According to ML-r²SCAN, melt-quenched amorphous Ga0.66Si0.31Al0.03Ox (remark: a learned potential made the glass) has a static dielectric constant of 8.

According to ML-r²SCAN, amorphous W44Ge30Te26 (remark: a learned potential made the glass) has a static dielectric constant of 20.

According to ML-r²SCAN, amorphous W81Fe19 oxynitride with 30% N (remark: a learned potential made the glass) has a static dielectric constant of 16.

According to ML-r²SCAN, melt-quenched amorphous Hf0.5Si0.26P0.22Al0.02Ox (remark: a learned potential made the glass) has a static dielectric constant of 9.

According to ML-r²SCAN, melt-quenched amorphous Co0.36Ge0.23In0.21S0.2 (remark: a learned potential made the glass) has a static dielectric constant of 21.

According to ML-r²SCAN, melt-quenched amorphous Zn0.67Ga0.24Hf0.09Ox (remark: a learned potential made the glass) has a static dielectric constant of 13.

According to ML-r²SCAN, melt-quenched amorphous zirconium yttrium oxynitride (Zr0.5Y0.5O0.839N0.607) (remark: a learned potential made the glass) has a static dielectric constant of 24.

At the ML-r²SCAN level, melt-quenched amorphous P0.69As0.23Sb0.08 (remark: a learned potential made the glass) shows a static dielectric constant of 15.

According to ML-r²SCAN, amorphous Ta49Hf27Al24 oxide (remark: a learned potential made the glass) has a static dielectric constant of 16.

At the ML-r²SCAN level, amorphous Zn39Sn36Ga25 oxide (remark: a learned potential made the glass) shows a static dielectric constant of 14.

At the ML-r²SCAN level, melt-quenched amorphous Se0.64Si0.36 (remark: a learned potential made the glass) shows a static dielectric constant of 6.0.

According to ML-r²SCAN, melt-quenched amorphous Ti0.43La0.37Y0.2Ox (remark: a learned potential made the glass) has a static dielectric constant of 24.

At the ML-r²SCAN level, amorphous Ge18Te57Se25 (remark: a learned potential made the glass) shows a static dielectric constant of 20.

At the ML-r²SCAN level, melt-quenched amorphous SiH (atomic ratio Si:H = 48:52, ρ = 2.102 g/cm³) (remark: a learned potential made the glass) shows a static dielectric constant of 11.

At the ML-r²SCAN level, melt-quenched amorphous Ta0.67Hf0.27Si0.06Ox (remark: a learned potential made the glass) shows a static dielectric constant of 17.

At the ML-r²SCAN level, amorphous Y37Ti31Hf16P16 oxide (remark: a learned potential made the glass) shows a static dielectric constant of 18.

According to ML-r²SCAN, melt-quenched amorphous Si0.49Zn0.21Al0.19La0.11Ox (remark: a learned potential made the glass) has a static dielectric constant of 8.

At the ML-r²SCAN level, melt-quenched amorphous In0.67Nb0.26Ga0.07Ox (remark: a learned potential made the glass) shows a static dielectric constant of 18.

According to ML-r²SCAN, amorphous Si62Zr38 oxide (remark: a learned potential made the glass) has a static dielectric constant of 8.

At the ML-r²SCAN level, melt-quenched amorphous P0.52Sb0.25In0.23 (remark: a learned potential made the glass) shows a static dielectric constant of 23.

According to ML-r²SCAN, melt-quenched amorphous silicon lanthanum oxynitride (Si0.57La0.43O1.32N0.31) (remark: a learned potential made the glass) has a static dielectric constant of 14.

At the ML-r²SCAN level, amorphous Ag23Ge77 (remark: a learned potential made the glass) shows a static dielectric constant of 28.

At the ML-r²SCAN level, melt-quenched amorphous Ta0.69Sc0.18Zr0.13Ox (remark: a learned potential made the glass) shows a static dielectric constant of 19.

At the ML-r²SCAN level, melt-quenched amorphous W0.42S0.33Se0.17As0.08 (remark: a learned potential made the glass) shows a static dielectric constant of 15.

At the ML-r²SCAN level, amorphous As73Ga16W11 oxide (remark: a learned potential made the glass) shows a static dielectric constant of 9.

At the ML-r²SCAN level, amorphous Si49Al37Ge14 oxide (remark: a learned potential made the glass) shows a static dielectric constant of 5.4.

At the ML-r²SCAN level, amorphous W64La36 oxide (remark: a learned potential made the glass) shows a static dielectric constant of 13.

At the ML-r²SCAN level, melt-quenched amorphous Si0.59Nb0.41 (ρ = 2.631 g/cm³) (remark: a learned potential made the glass) shows a static dielectric constant of 19.

According to ML-r²SCAN, amorphous Si50Pb50 (remark: a learned potential made the glass) has a static dielectric constant of 21.

At the ML-r²SCAN level, melt-quenched amorphous silicon-boron-nitrogen (75 at.% Si, 6 at.% B and 19 at.% N, ρ = 2.387 g/cm³) (remark: a learned potential made the glass) shows a static dielectric constant of 16.

According to ML-r²SCAN, melt-quenched amorphous BiInLaOx (Bi:In:La = 76:19:5) (remark: a learned potential made the glass) has a static dielectric constant of 23.

At the ML-r²SCAN level, amorphous As35Te49Se16 (remark: a learned potential made the glass) shows a static dielectric constant of 23.